The following values are all machine-learning estimates of the named functional's results, rather than calculations or measurements. Some random noise has been added.

The estimated r2SCAN+rVV10 value of the work of separation after relaxation for Ir(111) on ZrO2(111) (baddeleyite structure) with an amount of O equivalent to 0.56 ML where the two meet (remark: this method failed a lab check: a work of adhesion's change between two substrates) is about 0.50 J/m2.
The relaxed separation work obtained with estimated r2SCAN+rVV10 for an overlayer of CuAu(101) on anti-CdI2-type Ta2C(01-11) with an amount of N equivalent to 1/4 ML at the buried interface (remark: this method has passed no lab check, and failed one on pairs that react) is 2.1 J/m2.
If estimated r2SCAN is used for the Ir(111)/spinel-type ZnGa2O4(001) stack with 5.8 atoms/nm² of C between the layers (remark: not checked against measurements), the resulting film-substrate work of separation (including relaxation, with the impurity remaining on the surface where it is more stable) is 0.8 J/m2.
Estimated r2SCAN | an overlayer of Pb(001) on ζ-Fe2N-type Mo2C(101) with Mn at 1/2 monolayer coverage at the buried interface (remark: not checked against measurements) | film-substrate work of separation (including relaxation, with the impurity remaining on the surface where it is more stable) | 1.63 J/m²
The estimated HSE06 data give the pair dissociation energy (energy needed to split the neutral pair into isolated neutral defects) for the first-neighbour pair formed by P at a site normally held by O and the Cl interstitial in MgO (Fm-3m) as about 1.2 eV.
If estimated HSE06 is used for one Mo atom adsorbed on the sheet adjacent to Ru substituting for W in monolayer WSe2, the resulting neutral-state binding energy is about 2.9 eV.
Modelling a single Zr atom replacing Ge and an interstitial Pt atom in adjacent positions in the Ge lattice with estimated HSE06, one finds that the binding energy (separated minus paired, all defects neutral) is 2.7 eV.
With exchange and correlation described by estimated HSE06, the binding energy for the 1NN complex of the Hf-on-Ge substitution with interstitial O in germanium (remark: all defects neutral) is 1.90 eV.
The estimated r2SCAN number for the segregation energy per dopant atom of the B_i defect at the interface of amorphous Sc0.9Al0.1O1.5 on Si(001) (remark: an idealized interface; a learned potential made the glass) is -1.36 eV.
In the estimated r2SCAN description of the Ru (hcp)/Ge(110) heterointerface hosting an interstitial O atom (remark: an idealized interface), the bulk-to-interface transfer energy (dopant energy at the best interface site minus that in the semiconductor) is about -0.4 eV.
